Estimated by a model fitted to DFT

crystal, theory, remark, work of separation W_sep [J m⁻²]
C2/c SrSiO3(10-1) on C2/m HgCdO2(100), surrogate r²SCAN+rVV10, -, 0.91
La3TaO7(100)/K2Se3(010), surrogate r²SCAN+rVV10, -, 1.26
Tl(10-10)/NiB(010), surrogate r²SCAN+rVV10, -, 1.64
Al(100)/NiAl(111), surrogate r²SCAN+rVV10, -, 3.46
PdAs2(110)/InGaAs2(112) [zincblende (110)], surrogate r²SCAN+rVV10, this method failed a lab check: work of separation, 1.29
GaSe(0001) (P6_3/mmc)/hexagonal Si3N4(0001), surrogate r²SCAN+rVV10, -, 0.45
AlTi4N3(0001)/Rb2S3(010), surrogate r²SCAN+rVV10, this method failed a lab check: work of separation, 3.48
Ag2BaS2(10-11)/Ba2ZrO4(001), surrogate r²SCAN+rVV10, -, 0.84
Er(10-11)/t-ZrO2(101), surrogate r²SCAN+rVV10, this method failed a lab check: work of separation, 2.34
FeSn(0001)/Co2AlSi2(0001), surrogate r²SCAN+rVV10, -, 3.17
Ir(110)/NaBr(110), surrogate r²SCAN+rVV10, this method failed a lab check: work of separation, 0.86
C2/c Ta6S(10-1) on Pm-3m TbMg(110), surrogate r²SCAN+rVV10, -, 2.59
In(101) on HfO2(111) (baddeleyite type), surrogate r²SCAN+rVV10, this method failed a lab check: a work of adhesion's change between two substrates, 0.55
Au(111)/CuInSe2(101), surrogate r²SCAN+rVV10, this method failed a lab check: work of separation, 0.88
CuZn(110) on ZrO2(111) (baddeleyite type), surrogate r²SCAN+rVV10, this method failed a lab check: a work of adhesion's change between two substrates, 0.9
HfTe2(0001)/YCu5(10-10), surrogate r²SCAN+rVV10, -, 1.29
triclinic HfZrO4(001) [baddeleyite (001)]/InBr(010), surrogate r²SCAN+rVV10, -, 0.4
WC(10-10)/TaSb2(001), surrogate r²SCAN+rVV10, -, 3.62
I41/amd Sn(100) on Pm-3m BaNbO3(111), surrogate r²SCAN+rVV10, -, 2.22
Na(111)/ScNbO4(010), surrogate r²SCAN+rVV10, this method failed a lab check: work of separation, 0.7
CoGe2(110)/BaNb4O6(100), surrogate r²SCAN+rVV10, -, 2.74
TiGe2(010)/TaN(10-10) (P-6m2), surrogate r²SCAN+rVV10, -, 1.39
CoAl(100)/SnO2(110), surrogate r²SCAN+rVV10, this method failed a lab check: work of separation, 2.87
Fm-3m TbAs(100) on F-43m ZnTe(100), surrogate r²SCAN+rVV10, this method failed a lab check: work of separation, 0.86